Estimated by a model fitted to DFT

ML-r2SCAN+rVV10 gives the hexagonal Nb3S4(10-10)/hexagonal ZrTe(11-20) interface an interfacial work of separation of 1.4 J/m2.
ML-r2SCAN+rVV10 gives the cubic ZnAl2S4(110)/tetragonal MnF2(110) interface an interfacial work of separation of 0.68 J/m2.
ML-r2SCAN+rVV10 gives the hexagonal Ti2GaN(0001)/orthorhombic V3B4(001) interface an interfacial work of separation of 4.79 J/m2.
ML-r2SCAN+rVV10 predicts that the monoclinic TiO(20-1)/cubic Ca(110) interface has an interfacial work of separation of 1.59 J/m2.
ML-r2SCAN+rVV10 predicts that the cubic FeCo(110)/orthorhombic HfSi(001) interface has an interfacial work of separation of 3.49 J/m2.
ML-r2SCAN+rVV10 predicts that the cubic V3Sb(111)/hexagonal Pt2Si3(0001) interface has an interfacial work of separation of 4.11 J/m2.
ML-r2SCAN+rVV10 gives the cubic Ba3SnO(100)/tetragonal In(001) interface an interfacial work of separation of 1.29 J/m2.
ML-r2SCAN+rVV10 gives the cubic HfC(100)/hexagonal Nb3Se4(10-10) interface an interfacial work of separation of 1.56 J/m2.
ML-r2SCAN+rVV10 gives the cubic Ag(100)/rhombohedral RbSmS2(10-14) interface (remark: this method failed a lab check: work of separation) an interfacial work of separation of 0.84 J/m2.
ML-r2SCAN+rVV10 gives the hexagonal YbSi2(11-21)/hexagonal YGa2(0001) interface an interfacial work of separation of 2.37 J/m2.
ML-r2SCAN+rVV10 predicts that the orthorhombic BaCO3(100)/hexagonal BeO(10-10) interface has an interfacial work of separation of 1.08 J/m2.
ML-r2SCAN+rVV10 gives the orthorhombic W2C(111)/tetragonal ZrSiS(001) interface an interfacial work of separation of 2.12 J/m2.
ML-r2SCAN+rVV10 gives Fm-3m LaMg3(110) on Pnma NdRhO3(100) (remark: this method failed a lab check: work of separation) an interfacial work of separation of 3.84 J/m2.
ML-r2SCAN+rVV10 gives the tetragonal Sr2Nb5O9(001)/orthorhombic CaCl2(100) interface (remark: this method failed a lab check: work of separation) an interfacial work of separation of 0.63 J/m2.
ML-r2SCAN+rVV10 predicts that the hexagonal SrIn2P2(0001)/trigonal La2O3(01-11) interface has an interfacial work of separation of 1.34 J/m2.
ML-r2SCAN+rVV10 predicts that Cmcm FeAl6(001) on Fm-3m Pt(111) has an interfacial work of separation of 4.89 J/m2.